Estimated by a model fitted to DFT

## hexagonal Os (10-11)/monoclinic Te2O5 (100)
estimated r²SCAN+rVV10 results
remark: this method failed a lab check: work of separation
work of separation: 2.47 J/m²

## cubic SrHg (100)/orthorhombic AgCuS (010)
estimated r²SCAN+rVV10 results
remark: this method failed a lab check: work of separation
work of separation: 2.11 J/m²

## Pbcn W2C(101) on I41/amd ThSiO4(100)
estimated r²SCAN+rVV10 results
remark: this method failed a lab check: work of separation
work of separation: 1.69 J/m²

## cubic LuRh2 (111)/trigonal ZrTe2 (0001)
estimated r²SCAN+rVV10 results
work of separation: 1.69 J/m²